Estimated by a model fitted to DFT

bixbyite In2O3 (Ia-3), Mo on In's site next to interstitial H by ML-predicted HSE06 => E_bind (positive if bound) for Mo_{In}^+2 + H_{i}^+1 → (Mo_{In}–H_{i})^+3 -0.63 eV
ordered Hf0.5Zr0.5O2 (Pc), Sr_{Hf}–F_{i} complex, an ordered alloy by estimated HSE06 => E_bind (positive if bound) for Sr_{Hf}^-2 + F_{i}^-1 → (Sr_{Hf}–F_{i})^-3 0.42 eV
Ge, Ga_{Ge}–Ge_{i} complex by surrogate HSE06 => E_bind (positive if bound) for Fermi energy at the conduction band edge 0.49 eV
hexagonal La2O3 (P-3m1), C_{La}–Li_{i} complex by ML-HSE06 => E_bind (positive if bound) for C_{La}^+3 + Li_{i}^+1 → (C_{La}–Li_{i})^+4 0.41 eV
HfO2 (Pca2_1), Na_{Hf}–Te_{O} complex by ML-estimated HSE06 => E_bind (positive if bound) for Fermi level at the host's own trapped hole's level 2.65 eV
4H-SiC, Sc_{Si}–N_{i} complex by ML-predicted HSE06 => E_bind (positive if bound) for Sc_{Si}^-1 + N_{i}^+1 → (Sc_{Si}–N_{i})^0 1.2 eV
AlN, Ga_{Al}–Sn_{Al} complex by estimated HSE06 => E_bind (positive if bound) for Ga_{Al}^0 + Sn_{Al}^+1 → (Ga_{Al}–Sn_{Al})^+1 0 eV
hafnon (HfSiO4), Fe_{Hf}–O_{Si} complex by estimated HSE06 => E_bind (positive if bound) for neutral pair from neutral constituents 1.23 eV
α-quartz GeO2, S_{O}–Zr_{Ge} complex by ML-estimated HSE06 => E_bind (positive if bound) for neutral pair from neutral constituents -0.19 eV
2H-MoS2 (P63/mmc), Ca on Mo's site next to P on S's site by ML-HSE06 => E_bind (positive if bound) for Ca_{Mo}^-1 + P_{S}^-1 → (Ca_{Mo}–P_{S})^-2 -0.03 eV
GaN, Re_{Ga}–Y_{Ga} complex by estimated HSE06 => E_bind (positive if bound) for Re_{Ga}^0 + Y_{Ga}^0 → (Re_{Ga}–Y_{Ga})^0 0.24 eV
zinc-blende ZnS, Cl_{S}–Sn_{Zn} complex by surrogate HSE06 => E_bind (positive if bound) for Fermi energy at mid-gap 0.02 eV
zinc-blende GaAs (F-43m), F on As's site next to W on Ga's site by ML-HSE06 => E_bind (positive if bound) for Fermi energy at mid-gap 1.29 eV
cubic Y2O3 (Ia-3), Zn_{Y}–V_{O} complex by ML-HSE06 => E_bind (positive if bound) for Zn_{Y}^0 + V_{O}^+2 → (Zn_{Y}–V_{O})^+2 1.21 eV
monoclinic Ga2O3, P_{O}–Ga_{i} complex by surrogate HSE06 => E_bind (positive if bound) for P_{O}^+3 + Ga_{i}^+3 → (P_{O}–Ga_{i})^+6 -1.64 eV
MgO, Hf_{Mg}–Cu_{i} complex by surrogate HSE06 => E_bind (positive if bound) for Hf_{Mg}^0 + Cu_{i}^+1 → (Hf_{Mg}–Cu_{i})^+1 1.26 eV
tetragonal SrTiO3 (I4/mcm), Mg on Ti's site next to Zn on Ti's site by surrogate HSE06 => E_bind (positive if bound) for neutral pair from neutral constituents 0.56 eV
GaSb, As_{Ga}–W_{Ga} complex by estimated HSE06 => E_bind (positive if bound) for neutral pair from neutral constituents 0.25 eV
alpha-Al2O3 (R-3c), Be on Al's site next to Mn on Al's site by ML-estimated HSE06 => E_bind (positive if bound) for Fermi energy at the conduction band edge -0.67 eV
rhombohedral LaAlO3, Si_{Al}–Cu_{i} complex by surrogate HSE06 => E_bind (positive if bound) for Si_{Al}^+1 + Cu_{i}^+1 → (Si_{Al}–Cu_{i})^+2 0.07 eV
InGaZnO4 (P2/m), Ba on Zn's site next to interstitial Li, an ordered alloy by estimated HSE06 => E_bind (positive if bound) for Ba_{Zn}^0 + Li_{i}^+1 → (Ba_{Zn}–Li_{i})^+1 0.19 eV
ZnSe, N_{Se}–Cr_{i} complex by estimated HSE06 => E_bind (positive if bound) for Fermi energy at the conduction band edge 0.15 eV
diamond cubic Si (Fd-3m), S on Si's site next to interstitial vanadium (V, which isn't a vacancy) by ML-estimated HSE06 => E_bind (positive if bound) for Fermi energy at the valence band edge -0.23 eV
AlAs, O_{As}–Mn_{i} complex by ML-predicted HSE06 => E_bind (positive if bound) for O_{As}^0 + Mn_{i}^+1 → (O_{As}–Mn_{i})^+1 1.01 eV